# Values estimated by a neural network for known or invented materials (not calculations)

Crystal & Theory & Remark & Work of separation [J/m²] \\
\hline
bilayer CaI2(H2O)2 & ML-r²SCAN+rVV10 & this method failed a lab check & 0.326 \\
bilayer CdBr(OH) & ML-r²SCAN+rVV10 & this method failed a lab check & 0.279 \\
stack of two VRhTe$_4$ monolayers & ML-r²SCAN+rVV10 & this method failed a lab check & 0.417 \\
stack of two CuBr(OH) monolayers & ML-r²SCAN+rVV10 & this method failed a lab check & 0.389 \\
stack of two ZrNI monolayers & ML-r²SCAN+rVV10 & this method failed a lab check & 0.261 \\
bilayer Nb2BS2 & ML-r²SCAN+rVV10 & this method failed a lab check & 0.378 \\
stack of two VIrTe$_4$ monolayers & ML-r²SCAN+rVV10 & this method failed a lab check & 0.413 \\
stack of two Ca$_2$YO$_3$Br monolayers & ML-r²SCAN+rVV10 & this method failed a lab check & 0.332 \\